Provenance: each value below was estimated by a machine-learned model emulating the named method, and none was calculated or measured. Some random noise has been added.

Modelling Cd(0001) on baddeleyite-type HfO2(001) with chlorine at 3.8 atoms per nm² where the two meet (remark: not checked against measurements) with ML-predicted r²SCAN, one finds that the work of separation after relaxation is 0.6 J/m^2.
System: Sc-ended ScB2(0001) covered first with nitrogen impurities at 1.3e15 cm⁻² and then with Bi(0001) (remark: this method has passed no lab check, and failed one on pairs that react); functional: ML-predicted r²SCAN+rVV10; relaxed work of separation: 0.40 J/m^2.
[ML-predicted HSE] The Eb (> 0 is attractive) for neutral pair from neutral constituents for the Cr_Si–H_i center in zincblende Si0.5Ge0.5 (alloy with ordered site occupancy) is 1.9 eV.
ML-predicted r²SCAN puts the segregation energy (minimum dopant energy over interface sites minus its energy within the semiconductor) for one oxygen atom in an interstitial position at the Si(110) face beneath a layer of Y2Au (remark: an idealized interface) at -1.9 eV.
The work of separation (relaxed, with the impurity staying on whichever surface gives the lower energy) that ML-predicted r²SCAN assigns to the Sb(0001)/Ta-ended Ta2N(10-11) stack with 7.8 nitrogen atoms per square nanometre between the layers (remark: not checked against measurements) is about 0.1 J/m^2.
We consider an overlayer of Nb(110) on Ta2C(01-11) with 1.1e15 atoms/cm² of oxygen at the buried interface (remark: this method has passed no lab check, and failed one on pairs that react), for which the ML-predicted r²SCAN+rVV10 relaxed interfacial work of separation is about 2.5 J/m^2.
The ML-predicted HSE number for the E_bind (positive means attraction) for neutral defects of the Co_Si–F_Si pair in zinc-blende Si0.5Ge0.5 (F-43m, an ordered alloy) is about 1.22 eV.
With exchange and correlation described by ML-predicted HSE, the pair binding energy for neutral pair from neutral constituents (energy released on pairing) for the (Ag_i–V_N) defect complex in sinoite (disilicon dinitride oxide) is about 3.8 eV.
For reference, the ML-predicted r²SCAN bulk-to-interface transfer energy (dopant energy at the best interface site minus that in the semiconductor) for one tellurium atom in place of a host Si atom placed at the Ni4B3-on-Si(100) interface (remark: an idealized interface) is -1.9 eV.
Next is the Al(111)/VB(101) boundary decorated with 0.70 ML of carbon (remark: this method has passed no lab check, and failed one on pairs that react), where ML-predicted r²SCAN+rVV10 puts the work of separation (relaxed separated slabs minus the joined interface, per unit area, with the impurity on its preferred side) at 3.0 J/m^2.
We consider Ca on Ge's site next to Na on Si's site in zinc-blende SiGe (F-43m, an ordered alloy), for which the ML-predicted HSE complex binding energy for neutral pair from neutral constituents (energy cost of separating the pair) is 2.93 eV.
[ML-predicted r²SCAN] The work of separation (relaxed separated slabs minus the joined interface, per unit area, with the impurity on its preferred side) for NiAl(110) bonded to Y-ended YB2(11-21) with 2.8 atoms of chlorine per square nanometre in between (remark: not checked against measurements) is 0.5 J/m^2.
If you need the association energy (> 0 is attractive) for neutral pair from neutral constituents for the Fe$_{\mathrm{i}}$–Mo$_{\mathrm{i}}$ pair in 2H-WSe$_{2}$ (P6$_{3}$/mmc), ML-predicted HSE gives 1.93 eV.
